Output of a DFT surrogate for known or invented materials.

| crystal | symmetry | system | functional | remark | result |
|---|---|---|---|---|---|
| CaZnO2 | I4_1/amd, tetragonal | (001) face | ML-r2SCAN | - | ionization energy 4.3 eV |
| amorphous SiO2/HfO2 with an oxide layer of 50% Ba and 50% Sm | - | - | ML-r2SCAN | a learned potential made the glass; this method failed a lab check; the HfO2 is largely crystalline | threshold voltage shift -1.00 V |
| Rb4HCl2F | P2/m, monoclinic | - | ML-HSE06 | - | estimated E_gap 4.9 eV |
| glassy Si0.54Al0.28Hf0.12Zr0.06O0.85N0.67 | - | - | ML-r2SCAN+rVV10 | a learned potential made the glass | E 159 GPa |
| Pd2Si (10-10) covered by GeSb2Te4 (0001) | - | - | ML-r2SCAN+rVV10 | this method failed a lab check | work of separation 1.1 J/m2 |
| Mn3Se2S2 | P-1, triclinic | - | ML-r2SCAN | - | room-temperature resistivity 108 uOhm cm |
| Li2CeSnCl8 | P-1 | - | ML-r2SCAN+rVV10 | - | mh* 2.3 mₑ |
| ZrSi2 (010)/ferroelectric orthorhombic ZrO2 (210) stack | - | - | ML-r2SCAN+rVV10 with HSE06 band edges | this method failed a lab check | n-SBH 1.2 eV |
| Ba2Ni4Ge3 | Pnma | - | ML-r2SCAN | - | mean linear CTE at room temperature 15 ×10⁻⁶ K⁻¹ |
| Cs4WF10 | Ima2, orthorhombic | - | ML-HSE06 | - | estimated E_gap 3.7 eV |
| CoSi2 (110)/monolayer Bi2Se3 | - | - | ML-r2SCAN+rVV10 | - | work of adhesion W_adh for rigid separation 1.5 J/m2 |
| glassy HfO2-SiO2-La2O3 (molar ratio 73.5:18.4:8.1) | - | - | ML-r2SCAN with HSE06's shift | a learned potential made the glass; this method failed a lab check | estimated Tauc band gap 5.7 eV |
| EuGaFeBr8 | I-4, tetragonal | - | ML-r2SCAN+rVV10 | - | mh* 29 mₑ |
| PbYCuSe3 | C2/m, monoclinic | - | ML-HSE06+D3 | - | estimated E_gap 1.6 eV |
| SrZnSbF | P4/nmm | Tm on Sb's site, in the growth that favours it most | ML-r2SCAN with HSE06 band edges | further charges may be stable | formation energy with the Fermi level at midgap 3.3 eV |
| Ni4O(PO4)2 | P2, monoclinic | - | ML-r2SCAN+U | - | mh* 14 mₑ |
| RbCuHfSe3 | P2_1/m, monoclinic | selenium monovacancy, in the growth that favours it most | ML-r2SCAN with HSE06 band edges | further charges may be stable | formation energy with the Fermi level at midgap 2.1 eV |
| GeSbTe | P-3m1, trigonal | (0001) face | ML-r2SCAN | - | γ_surf 0.1 J/m2 |
| Pb(111) on ZnWO4(010) (wolframite structure) | - | - | ML-r2SCAN+rVV10 with HSE06 band edges | - | n-SBH 0.5 eV |
| Fe6AlGe | Fm-3m, cubic | - | ML-r2SCAN | - | Drude plasma energy ħΩ_p 4.6 eV |
| HfU3CdI6F9 | P1, triclinic | - | ML-r2SCAN | - | ε(0) 12 |
| Nb5Si3/GaSb (001) | - | - | ML-r2SCAN | - | interface energy 1.2 J/m2 |
| MoSe2 (0001)/AgInO2 (11-20) junction | - | - | ML-r2SCAN+rVV10 with HSE06 band edges | - | hole barrier from MoSe2 into AgInO2 0.2 eV |
| Pt3Sn (111)/monolayer PtSe2 | - | - | ML-r2SCAN+rVV10 with HSE06 band edges | this method failed a lab check | n-SBH 0.9 eV |